Learned estimates of DFT results for possibly hypothetical materials (not calculations)

Q: What does ML-r²SCAN give for Hf5Ta2Cu25Ge3 (P4/mmm, No. 123)?
A: The vt is 2.34 km s⁻¹.